Surrogate-model predictions

{"formula": "beta-Ga2O3", "sg": "C2/m", "case": "complex of one P atom in place of a host O atom and an extra Ga atom between lattice sites at nearest-neighbour separation", "xc": "surrogate HSE06", "stabilization energy of the pair in P_O(-1) + Ga_i(+3) → P_O–Ga_i(+2) [eV]": 2.07}
{"formula": "o-HfO2", "sg": "Pca21", "case": "Li replacing a Hf atom next to substitutional Mg on the Hf sublattice", "xc": "ML-estimated HSE06", "binding energy of the neutral pair [eV]": 1.54}
{"formula": "BN", "sg": "F-43m", "case": "Sr_B substitutional defect and interstitial Cu side by side", "xc": "surrogate HSE06", "neutral-state association energy [eV]": 4.93}
{"formula": "silicon", "case": "nearest-neighbour pair of interstitial Cu and the Fe_i defect", "xc": "ML-estimated HSE06", "Fermi-level-dependent binding energy at the valence band's top [eV]": -0.13}
{"formula": "wurtzite GaN", "case": "Hf on Ga's site next to a vacancy of Ga", "xc": "estimated HSE06", "binding energy of the neutral pair [eV]": 2.82}
{"formula": "zinc-blende GaSb", "case": "P on Ga's site next to Si on Sb's site", "xc": "ML-HSE06", "binding energy (Fermi level at mid-gap) [eV]": 0.62}
{"formula": "bixbyite In2O3", "case": "Cu at an In site next to Y at an In site", "xc": "ML-predicted HSE06", "binding energy evaluated at the host's own trapped hole's level [eV]": 0.17}
{"formula": "zinc-blende GaP", "sg": "F-43m", "case": "N atom occupying a P site next to a Cr interstitial", "xc": "ML-estimated HSE06", "Fermi-level-dependent binding energy at the valence band's top [eV]": 0.24}
{"formula": "α-SnO", "sg": "P4/nmm", "case": "complex of P at a Sn site and a vacant Sn site", "xc": "surrogate HSE06", "E_B (neutral) [eV]": 1.44}
{"formula": "zinc-blende CdTe", "sg": "F-43m", "case": "nearest-neighbour pair of Hf on the Cd sublattice and the Al-on-Cd substitution", "xc": "ML-predicted HSE06", "binding energy of the pair in charge state +3 [eV]": -0.46}
{"formula": "crystalline InGaZnO4, with Ga and Zn ordered in rows", "case": "Ga on the Zn sublattice next to one Fe atom in an interstitial position", "xc": "estimated HSE06", "binding energy (positive if they attract) (Ga_Zn(+1) + Fe_i(0) → Ga_Zn–Fe_i(+1)) [eV]": 0.08}
{"formula": "zinc-blende ZnSe", "sg": "F-43m", "case": "nearest-neighbor pair of substitutional Ge on the Zn sublattice and Ag replacing a Zn atom", "xc": "surrogate HSE06", "binding energy with the Fermi level at the valence band's top [eV]": 0.41}